Q: What does ML-r2SCAN+rVV10 give for GeKP (space group No. 2)?
A: The estimated least direct gap slope with log volume is -0.10 eV.

Q: What does ML-r2SCAN+U give for TiNi2GeO6 (space group Ama2)?
A: The estimated least direct gap slope with log volume is 0.52 eV.

Task: estimate the ML-r2SCAN+U result for MgNiO2 (space group No. 123).
Answer: estimated least direct gap slope with log volume -1.54 eV

Q: What does ML-r2SCAN+rVV10 give for Cs4Ru2OBr10 (space group No. 139)?
A: The estimated least direct gap slope with log volume is 0.48 eV.

Q: What does ML-r2SCAN+rVV10 give for C5H10Ag2O4S2 (space group No. 13)?
A: The estimated least direct gap slope with log volume is 0.81 eV.

Q: What does ML-r2SCAN give for Na4ZnGe4Rh2Se14 (space group P-1)?
A: The estimated least direct gap slope with log volume is -0.05 eV.

Q: What does ML-r2SCAN+rVV10 give for Na6Sr2ScAlZn3Se11 (space group No. 36)?
A: The estimated least direct gap slope with log volume is 0.81 eV.

Task: estimate the ML-r2SCAN+rVV10 result for Cs2SbTeF5 (space group No. 44).
Answer: estimated least direct gap slope with log volume -0.12 eV

Q: What does ML-r2SCAN give for SrBiAgS3 (space group Cmcm)?
A: The estimated least direct gap slope with log volume is -2.98 eV.

Task: estimate the ML-r2SCAN+U result for NaMoO(P2O7) (space group No. 19).
Answer: estimated least direct gap slope with log volume -0.45 eV

Task: estimate the ML-r2SCAN+U result for Ta2VO7 (space group No. 15).
Answer: estimated least direct gap slope with log volume 1.53 eV